formula, symmetry, theory, energy separation to the next conduction band [eV]
Tl2SbCl5, "C2, No. 5", ML-r²SCAN+rVV10, 0.85
Ca12H4Si3O16, "P-4, No. 81", ML-r²SCAN, 0.13
Sr6Sc2Sb5P, Pm, ML-r²SCAN+rVV10, 0.08
Sn2TeCl2, "R-3m, No. 166", ML-r²SCAN+rVV10, 0.64
Sr3Cl5Br, Cmcm, ML-r²SCAN, 0.34
C15H18Cl2O3, "P-1, No. 2", ML-r²SCAN+rVV10, 0.05
Ba2BiTeO6, Pc, ML-r²SCAN, 1.10
CdSn2O2(AsO4)2, Fdd2, ML-r²SCAN, 2.40
Sc2Zn5Ca3O11, "F-43m, No. 216", ML-r²SCAN, 1.59
C6H13ClN2, "Pm, No. 6", ML-r²SCAN+rVV10, 0.10
AgC2N3, "P3121, No. 152", ML-r²SCAN+rVV10, 0.22
InAgPbTe2S, "Cmcm, No. 63", ML-r²SCAN+rVV10, 0.25
Mo2LuSe12I3, "P-1, No. 2", ML-r²SCAN+rVV10, 0.05
Mg3UN4, P2/c, ML-r²SCAN, 0.07
WTlBiO6, "P-31c, No. 163", ML-r²SCAN, 0.50
Rb2PbBe2F8, R-3m, ML-r²SCAN, 0.63
InLiCs2F6, "Fm-3m, No. 225", ML-r²SCAN, 3.06
Ca3BAsN2, "P21, No. 4", ML-r²SCAN+rVV10, 0.12
H2Sb2OF10, P1, ML-r²SCAN, 2.56
Rb2LaScO4, P-3, ML-r²SCAN+rVV10, 0.44
PbAg2CaS4, "I-42m, No. 121", ML-r²SCAN+rVV10, 2.08
ordered Na1.5Li0.5TlI5, "C2/c, No. 15", ML-r²SCAN+rVV10, 0.18
Nd4K3Te12AsSe, "P1, No. 1", ML-r²SCAN+rVV10, 0.23
Pb3Pt3MgO10, "R3, No. 146", ML-r²SCAN, 0.50